Machine-learning estimates, not calculations

ML-estimated r²SCAN+rVV10 gives R-3m LiPb(01-12) on Pnnm PtGe2(010) a work of separation of 1.34 J/m².
ML-estimated r²SCAN+rVV10 gives R-3m KDyS2(0001) on I4/mmm Rb2HgO2(001) a work of separation of 0.5 J/m².
ML-estimated r²SCAN+rVV10 gives P4/mmm BaNb4O6(100) on P-3m1 Nd2O2Se(01-11) (remark: this method failed a lab check: work of separation) a work of separation of 1.58 J/m².
ML-estimated r²SCAN+rVV10 predicts that a trigonal Sb₂Te(0001)/C49 ZrSi₂(021) junction has a work of separation of 0.81 J/m².
ML-estimated r²SCAN+rVV10 predicts that a tetragonal WSi₂(001)/cubic ScS(100) junction has a work of separation of 1.87 J/m².
ML-estimated r²SCAN+rVV10 predicts that Y(0001) in contact with MgGa₂O₄(001) (remark: this method failed a lab check: a work of adhesion's change between two substrates) has a work of separation of 2.06 J/m².
ML-estimated r²SCAN+rVV10 gives an orthorhombic MgSiN₂(100)/tetragonal Sr₄P₂O(001) junction a work of separation of 1.74 J/m².
ML-estimated r²SCAN+rVV10 predicts that a hexagonal WC(112̄0)/monoclinic LaTaO₄(001) junction (remark: this method failed a lab check: work of separation) has a work of separation of 1.7 J/m².
ML-estimated r²SCAN+rVV10 predicts that a tetragonal TiAl₃(101)/trigonal TiTe₂(0001) junction has a work of separation of 1.28 J/m².
ML-estimated r²SCAN+rVV10 predicts that Mo(110) in contact with Ta₂O₅(111) (remark: this method failed a lab check: a work of adhesion's change between two substrates) has a work of separation of 1.88 J/m².
ML-estimated r²SCAN+rVV10 gives a tetragonal Pb₂ZrTiO₆(110) [perovskite (100)]/cubic AlAs(110) junction a work of separation of 1.39 J/m².
ML-estimated r²SCAN+rVV10 gives a defect chalcopyrite ZnAl₂Se₄(100)/rhombohedral NdAlO₃(011̄2) junction a work of separation of 0.77 J/m².